Rough figures, taken from calculations and perturbed at random

At the approximate HSE06 level, a complex of a Hf_Ga substitution and an extra, interstitial O atom in beta-Ga2O3 [C2/m] shows a neutral complex dissociation energy of 2.1 eV.
According to approximate r2SCAN, the Hf interstitial with charge +2 in BN (zinc-blende) has a kinetic barrier to long-range diffusion (in all three dimensions) of 3.9 eV.
At the approximate HSE06 level, substitutional Mn on the Ga site directly beside one C atom in place of a host Ga atom in wurtzite GaN [P63mc] shows a binding energy of the +1 complex of 0.45 eV.
At the approximate HSE06 level, substitutional In on the Hf sublattice in monoclinic HfO2 (remark: the host may rearrange around In_Hf(+1)) shows an energy of the +1/0 transition above the valence band top of 0.25 eV.
At the approximate HSE06 level, a single N atom replacing O in the first coordination shell of a single Al atom replacing Ge in rutile GeO2 [P42/mnm] (remark: Al_Ge–N_O(+3) has rearranged away from the named sites) shows a ε(+3/-1) referenced to the valence band edge of 1.03 eV.
According to approximate r2SCAN, interstitial Hf atoms [+2] in hexagonal La2O3 (unpaired electrons: 2) (remark: The lowest form's or the saddle's largest moves, in the smaller cell and then in HSE06, add up to over 0.8 Å, so HSE06's value is less sure) has a migration energy (within the (0 0 1) plane) of 2.26 eV.
According to approximate HSE06, a nearest-neighbor pair of Se on the Si site and Au on the Si site in c-Si has a reaction energy gain for Au_Si(0) + Se_Si(+2) → Au_Si–Se_Si(+2) of 1.13 eV.
According to approximate HSE06, a Si_Hf substitution beside P on the Si site in zircon-type HfSiO4 has a binding energy (positive if they attract) (P_Si(+1) + Si_Hf(-2) → P_Si–Si_Hf(-1)) of 0.5 eV.
At the approximate HSE06 level, a substitutional vanadium impurity at the Si site complexed with a Si vacancy in 4H-SiC (remark: vanadium_Si–v_Si(-4) may not be converged; vanadium_Si–v_Si can rearrange into a lower defect) shows a (3−/4−) transition level above the valence band of 2.84 eV.
At the approximate HSE06 level, the nearest-neighbour configuration of Be occupying one Al site and one S atom in place of a host N atom in w-AlN shows a binding energy associated with Be_Al(-1) + S_N(+1) → Be_Al–S_N(0) of 0.96 eV.
At the approximate HSE06 level, Sr substituting for Zr beside Mg at a Zr site in monoclinic ZrO2 (remark: the host may rearrange around Mg_Zr–Sr_Zr(-2)) shows a -2/-4 level, VBM-referenced of 2.14 eV.
According to approximate r2SCAN, interstitially diffusing Ti with charge +2 in InGaAs2 (ordered zinc-blende, unpaired electrons: 2) has an activation energy for migration (within the (0 0 1) plane) of 0.84 eV.
According to approximate HSE06, the H interstitial immediately neighbouring one H atom in an interstitial position in tetragonal SrTiO3 (remark: sensitive to the host's soft mode; the perfect host can distort, which the reference lacks) has a binding energy (Fermi level at the conduction band's bottom) of -0.08 eV.
At the approximate r2SCAN level, Cu substituting Ni and migrating via a Ni vacancy in Ni [Fm-3m] (fcc) shows a migration barrier (in all three dimensions) of 1 eV.
At the approximate HSE06 level, phosphorus substituting for silicon paired with substitutional zirconium on the silicon sublattice in α-quartz SiO2 [P3221] (remark: the host may rearrange around P_Si–Zr_Si(-1)) shows a binding energy when E_F lies at the conduction band's bottom of 1.03 eV.
At the approximate HSE06 level, the Mg_Hf-H_i pair in HfZrO4 [Pc] (an ordered alloy) (remark: the host may rearrange around Mg_Hf–H_i(+2); a lower state of Mg_Hf–H_i(+2) may be missing; the host may rearrange around Mg_Hf(+1); a lower state of Mg_Hf(+1) may be missing) shows a pair binding energy (Mg_Hf(+1) + H_i(+1) → Mg_Hf–H_i(+2)) of 0.45 eV.